BaPdF₅ (space group #144) by ML-r2SCAN -> electron effective mass 3.2 electron masses
KLiPaSe₃ (space group #63) by ML-r²SCAN+rVV10 -> predicted band gap 0.87 eV
Cd₄In₂S₇ (space group #194) by ML-r2SCAN -> bulk modulus 57 GPa
Be2GeSiP4 (space group I-4), Al on Ge's site, in the growth that favours it most by ML-r²SCAN with HSE06 band edges (remark: further charges may be stable) -> formation energy with Fermi level in mid gap 0.29 eV
ScVO₄(110) covered by Ag₃Sn(021) by ML-r²SCAN+rVV10 with HSE06 band edges (remark: this method failed a lab check) -> electron barrier 0.29 eV
CdMgTe₂ (space group #122), interstitial magnesium (Mgᵢ) by ML-DD-RSH-CAM (remark: further charges may be stable) -> transition level above valence band (0/-1) 2.95 eV
amorphous SiO2/HfO2 with an oxide layer of 75% Ho and 25% Ta by ML-r2SCAN (remark: a learned potential made the glass; this method failed a lab check; the HfO2 is largely crystalline) -> threshold shift -0.235 V
Ga₉Ge₂SbBiAs₅ (101̄) (space group #5) by an ML model of the study of adsorption in HSE06+D4 (starting from r²SCAN's structures) -> adsorption energy of H2O by HSE06+D4 -0.71 eV
a-Ta₁₈.₄Si₅.₆W₃.₈Ga₁.₅O₇₀.₈ by ML-r²SCAN with HSE06's shift (remark: a learned potential made the glass; this method failed a lab check) -> predicted Tauc gap 4.45 eV
LiH(100)/MgBr₂(0001) interface by ML-r²SCAN+rVV10 with HSE06 band edges -> valence offset (film less substrate) 2.99 eV
Mg₂MnAl₃S₈ (space group #166) by ML-r2SCAN -> predicted band gap 0.00 eV
NpTaO₆ (space group #83) by ML-r²SCAN+rVV10 -> predicted band gap 1.17 eV
Al2Ba(BiO3)2F2 (space group I41/amd), N on O's site by ML-r²SCAN with HSE06 band edges (remark: further charges may be stable) -> transition level above valence band (0/-1) 1.58 eV
Os₂Si₃ (space group #60), gallium-on-silicon substitution (Ga_Si) by ML-HSE06 (remark: further charges may be stable) -> transition level above valence band (+1/0) 0.09 eV
La₃CoSiS₇ (space group #173), terbium-on-lanthanum substitution (Tb_La), growth conditions giving the lowest defect formation energy by ML-r²SCAN with HSE06 band edges (remark: further charges may be stable) -> formation energy with Fermi level in mid gap 0.09 eV
CuGaSe₂(110)/PbS(100) interface by ML-r²SCAN+rVV10 with HSE06 band edges -> valence offset (film less substrate) -0.05 eV